1. YAu2AgAl [P4/nmm]: ML-r²SCAN stiffness matrix element C66 32.1 GPa
2. cubic InPd2Zn [Fm-3m]: ML-r²SCAN elastic anisotropy index Aᵁ 11.8
3. orthorhombic BaCdSe2 [Cmcm]: ML-r2SCAN+rVV10 shifted to the HSE06 gap refractive index n in the crystallographic c direction at λ = 589 nm 2.67
4. orthorhombic CsRbSr2F6 [Amm2]: ML-r2SCAN shifted to the HSE06 gap with spin–orbit coupling Abbe number Vd 89
5. trigonal Nb4Ir2Ag [P-3m1]: ML-r²SCAN estimated band gap with SOC 0.00 eV
6. rhombohedral Sc3SnO6 [R-3]: ML-r2SCAN shifted to the HSE06 gap absorption coefficient at 589 nm from direct transitions 0.0 per μm
7. cubic NbRuAuIn [F-43m]: ML-r²SCAN Js 0.086 T
8. YMn2Si2 [I4/mmm]: ML-r²SCAN total magnon bandwidth W_mag 232 meV